{"compound": "95.3SiO₂·4.7La₂O₃ glass", "method": "ML-DFT-r2SCAN", "remark": "a learned potential made the glass", "formation energy per atom [eV atom⁻¹]": -3.0}